ML estimates for real and hypothetical materials

compound, method, remark, elastic modulus [GPa]
amorphous Si0.64P0.23B0.13O2.05, ML-r²SCAN+rVV10, a learned potential made the glass, 56
"amorphous silicon boron oxynitride (B/(Si+B) = 0.39, N/(N+O) = 0.2)", ML-r²SCAN+rVV10, a learned potential made the glass, 68
amorphous Al87C4N9 at 2.412 g/cm³, ML-r²SCAN+rVV10, a learned potential made the glass, 118
"amorphous hafnium strontium oxynitride (Sr/(Hf+Sr) = 0.06, N/(N+O) = 0.25)", ML-r²SCAN+rVV10, a learned potential made the glass, 150
amorphous Ge0.53Sb0.09Te0.09Se0.29, ML-r²SCAN+rVV10, a learned potential made the glass, 37.9
amorphous Zr0.73Zn0.27O1.73, ML-r²SCAN+rVV10, a learned potential made the glass, 130
"amorphous silicon aluminum oxynitride (Al/(Si+Al) = 0.07, N/(N+O) = 0.19)", ML-r²SCAN+rVV10, a learned potential made the glass, 100
amorphous Sn57Zn33Ge10 oxide, ML-r²SCAN+rVV10, a learned potential made the glass, 114
amorphous Ge0.8In0.16Sn0.04O1.92, ML-r²SCAN+rVV10, a learned potential made the glass, 58
amorphous In64Ga16Si11Hf9 oxide, ML-r²SCAN+rVV10, a learned potential made the glass, 107
"amorphous aluminum yttrium oxynitride (Y/(Al+Y) = 0.17, N/(N+O) = 0.3)", ML-r²SCAN+rVV10, a learned potential made the glass, 160
"amorphous tungsten zirconium oxynitride (Zr/(W+Zr) = 0.45, N/(N+O) = 0.13)", ML-r²SCAN+rVV10, a learned potential made the glass, 80
amorphous Te0.64Sn0.24Al0.12O1.94, ML-r²SCAN+rVV10, a learned potential made the glass, 59
amorphous W46Al44Pt10, ML-r²SCAN, a learned potential made the glass; the modulus is about 15% above a fully relaxed glass's, 181
amorphous Ba0.41Si0.26Te0.33, ML-r²SCAN+rVV10, a learned potential made the glass, 28.6
amorphous Zr73Si19P8, ML-r²SCAN, a learned potential made the glass; the modulus is about 15% above a fully relaxed glass's, 115
"amorphous boron silicon oxynitride (Si/(B+Si) = 0.34, N/(N+O) = 0.18)", ML-r²SCAN+rVV10, a learned potential made the glass, 51.1
"amorphous Si–C–N (84 at.% Si, 3 at.% C and 13 at.% N, mass density 2.376 g cm⁻³)", ML-r²SCAN+rVV10, a learned potential made the glass, 128
amorphous Zr0.77W0.15Si0.08, ML-r²SCAN, a learned potential made the glass; the modulus is about 15% above a fully relaxed glass's, 85
amorphous Ta0.1Si0.54P0.36, ML-r²SCAN, a learned potential made the glass; the modulus is about 15% above a fully relaxed glass's, 95
amorphous Si0.87Al0.08B0.05O1.94, ML-r²SCAN+rVV10, a learned potential made the glass, 67
"amorphous silicon magnesium oxynitride (Mg/(Si+Mg) = 0.2, N/(N+O) = 0.31)", ML-r²SCAN+rVV10, a learned potential made the glass, 124
amorphous Sn0.11Si0.4Se0.49, ML-r²SCAN+rVV10, a learned potential made the glass, 29.6
amorphous In0.25Si0.27Te0.48, ML-r²SCAN+rVV10, a learned potential made the glass, 28.1